These calculated values have been blurred a little, so none is exact.

With exchange and correlation described by approximate HSE06, the charge-state transition level (2+/+) referenced to the VBM for Al on Hf's site next to a vacancy of O in HfZrO4 (Pc, an ordered alloy) is 0.24 eV.
The approximate PBE0 prediction for the charge-state transition level (2+/+) referenced to the VBM of an oxygen–zinc divacancy (V_O–V_Zn) in ZnO is about 0.0 eV.
The approximate r2SCAN number for the charge-state transition level (2+/0) referenced to the VBM of the Hf-Hf pair (Hf_La–Hf_La) in hexagonal La2O3 (#164) is 3.77 eV.
Entry for the Be-Be pair (Be_Ga–Be_Ga) in β-Ga2O3 (remark: the host may rearrange around Be_Ga–Be_Ga(+1)): approximate HSE06 charge-state transition level (+/0) referenced to the VBM = about 0.86 eV.
Checked the approximate PBE0 charge-state transition level (2+/0) referenced to the VBM for Mg on Ga's site next to interstitial Ga in beta-Ga2O3 (C2/m) and got about 4.1 eV.
The approximate r2SCAN charge-state transition level (3+/0) referenced to the VBM for C on N's site next to Y on Al's site in wurtzite AlN (P63mc) is -0.2 eV.
The charge-state transition level (0/-) referenced to the VBM obtained with approximate r2SCAN for the As-Cd pair (As_N–Cd_Ga) in GaN (remark: As_N–Cd_Ga can rearrange into a lower defect) is about 1.1 eV.
System: a vacancy on the N sublattice (V_N) in AlN; functional: approximate r2SCAN; charge-state transition level (-/2-) referenced to the VBM: 5.1 eV.
For a system consisting of the Sr-Ti pair (Sr_Hf–Ti_Hf) in HfZrO4 (#7, alloy with ordered site occupancy), the approximate PBE0 charge-state transition level (3-/4-) referenced to the VBM is about 5.8 eV.
We consider the Si-vacancy pair (Si_Ge–V_Ge) in α-quartz GeO2 (remark: Si_Ge–v_Ge(0) has rearranged away from the named sites; the host may rearrange around Si_Ge–v_Ge(0); the host may rearrange around Si_Ge–v_Ge(-2); Si_Ge–v_Ge can rearrange into a lower defect), for which the approximate r2SCAN charge-state transition level (0/2-) referenced to the VBM is about 3.0 eV.
In this work, the charge-state transition level (+/0) referenced to the VBM for La on Hf's site next to Ti on Hf's site in HfSiO4 (I41/amd) at the approximate r2SCAN level is -0.1 eV.
The approximate HSE06 number for the charge-state transition level (+/0) referenced to the VBM of the La-O pair (La_Ca–O_F) in alpha-CaF2 is about 3.3 eV.
The entry for the O-vacancy pair (O_N–V_B) in BN (#216) records the approximate PBE0 charge-state transition level (-/2-) referenced to the VBM as 2.9 eV.
Approximate HSE06 charge-state transition level (+/-) referenced to the VBM for the Nb-Sr pair (Nb_Hf–Sr_Hf) in monoclinic HfO2 (remark: the host may rearrange around Nb_Hf–Sr_Hf(+1)): 1.37 eV.
